# Estimates from a network trained on simulations for materials that may not exist (not simulated directly)

Q: What does ML-DFT-r2SCAN give for the (010) surface of Na8In2O7 in P21/c?
A: The ionization energy is 3.66 eV.

Task: estimate the ML-DFT-r2SCAN result for the monoclinic C16H14BN6Tl (11-1) surface in P21.
Answer: ionization energy 5.56 eV

Q: What does ML-DFT-r2SCAN give for the hexagonal Gd2Si3O9 (21-30) surface in P63/mcm?
A: The ionization energy is 6.75 eV.

Q: What does ML-DFT-r2SCAN give for the PbCl2-type calcium fluoride (011) surface?
A: The ionization energy is 8.51 eV.

Q: What does ML-r2SCAN+U give for the triclinic Ca2Fe4Mo3OsO18 (100) surface in P1?
A: The ionization energy is 5.26 eV.

Q: What does ML-r2SCAN+U give for the (0001) surface of BiScO3 in P63/mmc?
A: The ionization energy is 5.16 eV.

Task: estimate the ML-r2SCAN+rVV10 result for the (241) surface of monoclinic KAgMg2Pd(AsO4)2(SO4) in C2/c.
Answer: ionization energy 5.91 eV

Q: What does ML-r2SCAN+rVV10 give for the (100) surface of Hf(TeO3)2 in Pa-3?
A: The ionization energy is 6.71 eV.

Q: What does ML-r2SCAN+rVV10 give for the monoclinic Rh(BF4)F2 (101) surface in Cc?
A: The ionization energy is 8.27 eV.

Q: What does ML-DFT-r2SCAN give for the (100) surface of CoAsTe in P213?
A: The ionization energy is 4.98 eV.

Task: estimate the ML-DFT-r2SCAN result for the rhombohedral Li4Ni2Al20O33F2 (0001) surface in R-3m.
Answer: ionization energy 5.71 eV

Task: estimate the ML-DFT-r2SCAN result for the monoclinic Sr2GeS4 (10-1) surface in P21/m.
Answer: ionization energy 4.69 eV

Q: What does ML-r2SCAN+rVV10 give for the (0001) surface of Ba2AgAsTe in P63/mmc?
A: The ionization energy is 4.12 eV.

Task: estimate the ML-DFT-r2SCAN result for the (10-11) surface of rhombohedral cobalt(III) chloride (CoCl3) in R-3c.
Answer: ionization energy 7.57 eV

Q: What does ML-DFT-r2SCAN give for the (100) surface of CuCd2BS4 in I-4?
A: The ionization energy is 5.29 eV.

Task: estimate the ML-r2SCAN+rVV10 result for the (0001) surface of TiMnO4 in P63mc.
Answer: ionization energy 8.35 eV